| Formula | Space group | Method | Result |
|---|---|---|---|
| triclinic C13H13F2IN2 | No. 2 | ML-r²SCAN+rVV10 | hole mass 9 m_e |
| orthorhombic BiFe4InMg2O11 | No. 60 | ML-r2SCAN | hole mass 2.5 m_e |
| monoclinic Zn2TeSe | No. 8 | ML-r²SCAN+rVV10 | hole mass 0.5 m_e |
| monoclinic HfLiCsSe3 | No. 11 | ML-r²SCAN+rVV10, without spin-orbit coupling, averaged at 300 K, over all directions | mean hole mass 0.9 mₑ |